Surrogate-model predictions

Formula, Space group, System, Functional, Binding energy (positive if they attract) (S_O(+2) + Sr_Hf(-2) → S_O–Sr_Hf(0)) [eV]
polar orthorhombic hafnia, No. 29, Sr_Hf-S_O, ML-estimated HSE06 hybrid DFT, 1.4